crystal  space group  system  theory  remark  donor ionization energy (+1/0) [eV]
monoclinic LiCa₂ReN₄  #11  point defect Mg(Li)  ML-HSE06  further charges may be stable  0.09